Surrogate-model predictions for known or invented materials:

non-crystalline Ge–Si–As–S (15 at.% Ge, 19 at.% Si, 23 at.% As and 43 at.% S) | ML-hybrid DFT (HSE06) (remark: a learned potential made the glass) | estimated gap without tail states: 2.36 eV
Fe11YSi(121) surface [P2/c, monoclinic] | ML-DFT (r2SCAN) | surface energy: 2.18 J/m²